Surrogate-model predictions for materials that may not exist (not simulated directly)

Hg(AsF6)F (P21/c) by ML-r2SCAN+rVV10 -> me* 0.65 m0
1L-WS₂ in contact with NbN (100) by ML-r2SCAN+rVV10 -> unrelaxed interfacial cleavage energy 1.01 J m-2
Y₉GaAu₂ (P4/mmm, No. 123) by ML-r2SCAN -> plasma frequency 2.04 eV
C₁₅H₁₁NO₃ (P1̄, No. 2) by ML-HSE06 -> predicted VBM–CBM gap 3.09 eV
interface between crystalline Hf₃TaN₄ and a-Al₂O₃, interfacial oxygen 4.5 nm⁻² by ML-r2SCAN (remark: a learned potential made the glass; this method failed a lab check) -> eWF 4.22 eV
Cu (Fm-3m), dilute Sb solute by ML-r2SCAN -> enthalpy of solution from the pure element 0.85 eV
SrAgInF6 (P312) by ML-r2SCAN -> K0 51.5 GPa
SrCd₂BiAu (Immm, No. 71) by ML-r2SCAN -> orientation-averaged linear expansion coefficient α(300 K) 20.0 ppm/K